Estimates, from a fitted model

For each compound: ML-estimated bulk modulus K [GPa]; ML-estimated hardness [GPa]; ML-estimated thermal conductivity [W/(m K)]; ML-estimated shear modulus [gigapascals]; ML-estimated Debye temperature [K]
iron hydride FeH3: 107 5.4 17 90 734
LuB4W: 243 27 14 198 640
Rb2Cr10SiS18: 66 5.0 1.7 38.0 342
TlBr5N5: 9.4 0.58 0.8 4.42 113
potassium copper selenide KCu4Se12: 34.7 1.9 1.8 15.2 203
chromium lead sulfide CrPbS4: 40.2 2.3 1.6 21.9 223
hexagonal nickel silicide Ni5Si3 [P63/mmc]: 187 7.7 22 70 450
tantalum niobium carbide Ta0.96Nb0.04C0.98: 345 18 53 221 598